A fitted model's guesses for possibly hypothetical materials.

orthorhombic CsNaNbOF5 (space group Pbcn) was studied in ML-r2SCAN shifted to the HSE06 gap, where its birefringence at 589 nm equals 0.071. Within ML-r2SCAN+U shifted to the HSE06 gap, Sr2YGaO5 (space group Cc) is found to have a birefringence at 589 nm of 0.0252. Within ML-r2SCAN+rVV10 shifted to the HSE06 gap, monoclinic P4S6 (space group P2_1/m) is found to have a birefringence at 589 nm of 0.41. Within ML-r2SCAN+rVV10 shifted to the HSE06 gap, orthorhombic LuAlSbBrO5 (space group Imm2) is found to have a birefringence at 589 nm of 0.070. monoclinic RbKNbSe2S (space group C2/m) was studied in ML-r2SCAN+rVV10 shifted to the HSE06 gap, where its birefringence at 589 nm equals 0.51. monoclinic Rb3AlO3 (space group P2_1/c) was studied in ML-r2SCAN+rVV10 shifted to the HSE06 gap, where its birefringence at 589 nm equals 0.0175. orthorhombic Ba3HoF9 (space group Pnma) was studied in ML-r2SCAN shifted to the HSE06 gap, where its birefringence at 589 nm equals 0.0063. triclinic LiSiSbAsS3 (space group P-1) was studied in ML-r2SCAN+rVV10 shifted to the HSE06 gap, where its birefringence at 589 nm equals 0.50. Within ML-r2SCAN shifted to the HSE06 gap, orthorhombic TiTeO3 (space group Pnma) is found to have a birefringence at 589 nm of 0.36. Within ML-r2SCAN shifted to the HSE06 gap, tetragonal SrCa2PN (space group P4/mmm) is found to have a birefringence at 589 nm of 0.190. rhombohedral RbSr2InCl6 (space group R3) was studied in ML-r2SCAN+rVV10 shifted to the HSE06 gap, where its birefringence at 589 nm equals 0.0125. Within ML-r2SCAN+rVV10 shifted to the HSE06 gap, triclinic IrVSb4C6O6F26 (space group P1) is found to have a birefringence at 589 nm of 0.121. monoclinic MnCdTeI3 (space group P2_1/c) was studied in ML-r2SCAN shifted to the HSE06 gap, where its birefringence at 589 nm equals 0.42. monoclinic KTlBaO3 (space group C2/c) was studied in ML-r2SCAN shifted to the HSE06 gap, where its birefringence at 589 nm equals 0.143. Within ML-r2SCAN shifted to the HSE06 gap, LuMoO4Cl (space group P-1) is found to have a birefringence at 589 nm of 0.098. Within ML-r2SCAN+U shifted to the HSE06 gap, trigonal GdCoWO6 (space group P-31c) is found to have a birefringence at 589 nm of 0.120. trigonal Be2Si6Sn3C10 (space group P-3) was studied in ML-r2SCAN shifted to the HSE06 gap, where its birefringence at 589 nm equals 0.110. Within ML-r2SCAN shifted to the HSE06 gap with spin–orbit coupling, Ba5Ca5Te6S4 (space group C2/c) is found to have a birefringence at 589 nm of 0.035. Within ML-r2SCAN shifted to the HSE06 gap, trigonal NaAgSnF6 (space group P-31c) is found to have a birefringence at 589 nm of 0.0095. rhombohedral Sm6BeI12 (space group R-3) was studied in ML-r2SCAN+U+rVV10 shifted to the HSE06 gap, where its birefringence at 589 nm equals 0.30. Within ML-r2SCAN+U shifted to the HSE06 gap, rhombohedral Ti2NiMnO6 (space group R3) is found to have a birefringence at 589 nm of 0.122. Within ML-r2SCAN+rVV10 shifted to the HSE06 gap, monoclinic BaSrSiS4 (space group P2_1/m) is found to have a birefringence at 589 nm of 0.040. hexagonal AgBiTeS (space group P6_3mc) was studied in ML-r2SCAN+rVV10 shifted to the HSE06 gap, where its birefringence at 589 nm equals 0.80. tetragonal SrCaZnP2 (space group I4mm) was studied in ML-r2SCAN shifted to the HSE06 gap, where its birefringence at 589 nm equals 0.235. monoclinic Be4Se2O9 (space group C2/c) was studied in ML-r2SCAN+U shifted to the HSE06 gap, where its birefringence at 589 nm equals 0.098. Within ML-r2SCAN shifted to the HSE06 gap, orthorhombic BaCoB14 (space group Imma) is found to have a birefringence at 589 nm of 0.64. Within ML-r2SCAN+U shifted to the HSE06 gap, trigonal NiAsO3 (space group P-31m) is found to have a birefringence at 589 nm of 0.072. Within ML-r2SCAN+U shifted to the HSE06 gap, BaSi3(BO3)4 (space group C2) is found to have a birefringence at 589 nm of 0.051. Na3In2Cl9 (space group R-3c) was studied in ML-r2SCAN+rVV10 shifted to the HSE06 gap, where its birefringence at 589 nm equals 0.0137. Within ML-r2SCAN+rVV10 shifted to the HSE06 gap, orthorhombic Cs2LiGaBi2 (space group Ibam) is found to have a birefringence at 589 nm of 0.68. orthorhombic C4H4CdN10 (space group Pbcn) was studied in ML-r2SCAN+rVV10 shifted to the HSE06 gap, where its birefringence at 589 nm equals 0.43. orthorhombic KPuSiBrCl3 (space group Imm2) was studied in ML-r2SCAN+rVV10 shifted to the HSE06 gap, where its birefringence at 589 nm equals 0.51.